| Compound | Symmetry | Theory | Result |
|---|---|---|---|
| Ti6Te3Se3S2 | Cmmm | ML-DFT (r2SCAN) | plasma frequency along the direction where it is highest 2.3 eV |
| Sc2SnSe | Pmmn, no. 59 | ML-DFT (r2SCAN) | first (lowest) plasmon energy 16 eV |